Surrogate-model predictions

| Crystal | Theory | Remark | Result |
|---|---|---|---|
| MoSe2(0001) (P63/mmc)/Ba5Nb4O15(0001) (P-3m1) interface | ML-r²SCAN+rVV10 | - | separation work 0.39 J/m2 |
| Pt(111) (Fm-3m)/TiGe2(001) (Fddd) interface | ML-r²SCAN+rVV10 | - | separation work 4.71 J/m2 |
| CuRhO2(10-14) (R-3m)/Bi2O2Se(112) (I4/mmm) interface | ML-r²SCAN+rVV10 | - | separation work 1.04 J/m2 |
| La4Ti3O12(01-12) (R-3)/MgB9N(0001) (R-3m) interface | ML-r²SCAN+rVV10 | - | separation work 1.95 J/m2 |
| Hf2Si(001) (I4/mcm)/KErTe2(10-14) (R-3m) interface | ML-r²SCAN+rVV10 | this method failed a lab check: work of separation | separation work 1.64 J/m2 |
| Zr2Ni(101) (I4/mcm)/Ar(111) (Fm-3m) interface | ML-r²SCAN+rVV10 | this method failed a lab check: work of separation | separation work 0.16 J/m2 |
| Ti6O(0001) (P-31c)/Zn(0001) (P63/mmc) interface | ML-r²SCAN+rVV10 | - | separation work 3.07 J/m2 |
| Pm-3m Sc3InN(111) on P213 CoSi(111) | ML-r²SCAN+rVV10 | - | separation work 4.2 J/m2 |
| CaTi2O4(010) (Cmcm)/YZn(100) (Pm-3m) interface | ML-r²SCAN+rVV10 | - | separation work 2.45 J/m2 |
| Mg-terminated MgB2(0001) (aluminium diboride type)/Al3Sc(111) interface | ML-r²SCAN+rVV10 | this method has passed no lab check, and failed one on pairs that react | ideal work of separation (W_sep) 2.04 J/m2 |
| WB(112) (α-MoB type)/Sc(0001) interface | ML-r²SCAN+rVV10 | this method has passed no lab check, and failed one on pairs that react | ideal work of separation (W_sep) 4.08 J/m2 |
| Cu(110) (Fm-3m)/Mo3B2(110) (P4/mbm) interface | ML-r²SCAN+rVV10 | - | separation work 3.94 J/m2 |
| Al(111) (Fm-3m)/ScB2(11-20) (P6/mmm) interface | ML-r²SCAN+rVV10 | - | separation work 3.05 J/m2 |
| Cr2AlC(0001) (P63/mmc)/YGe3(001) (Cmcm) interface | ML-r²SCAN+rVV10 | - | separation work 3.47 J/m2 |
| Fm-3m NiSi2(111) on P21/c LaVO4(010) | ML-r²SCAN+rVV10 | this method failed a lab check: work of separation | separation work 0.84 J/m2 |
| CuAu(001) (P4/mmm)/PbBi2S4(001) (Pnma) interface | ML-r²SCAN+rVV10 | this method failed a lab check: work of separation | separation work 1.81 J/m2 |
| In2O3(11−20) (corundum structure)/CoAl(110) interface | ML-r²SCAN+rVV10 | this method failed a lab check: a work of adhesion's change between two substrates | ideal work of separation (W_sep) 2.19 J/m2 |
| SrGa4(103) (I4/mmm)/NbO(100) (Pm-3m) interface | ML-r²SCAN+rVV10 | - | separation work 2.45 J/m2 |
| TiSb2(101) (I4/mcm)/LaRhO3(100) (Pnma) interface | ML-r²SCAN+rVV10 | this method failed a lab check: work of separation | separation work 2.39 J/m2 |
| CoGe(001) (C2/m)/GaSb(110) (F-43m) interface | ML-r²SCAN+rVV10 | this method failed a lab check: work of separation | separation work 1.94 J/m2 |
| BaO-terminated BaTiO3(001) (cubic perovskite type)/V(110) interface | ML-r²SCAN+rVV10 | this method failed a lab check: a work of adhesion's change between two substrates | ideal work of separation (W_sep) 1.23 J/m2 |
| NbB(010) (CrB type)/Ce(111) interface | ML-r²SCAN+rVV10 | this method has passed no lab check, and failed one on pairs that react | ideal work of separation (W_sep) 3.42 J/m2 |
| Pt3Te4(0001) (R-3m)/ZnSe(110) (F-43m) interface | ML-r²SCAN+rVV10 | this method failed a lab check: work of separation | separation work 0.28 J/m2 |
| LiPb(01-12) (R-3m)/Co2Si(100) (Pnma) interface | ML-r²SCAN+rVV10 | - | separation work 2.29 J/m2 |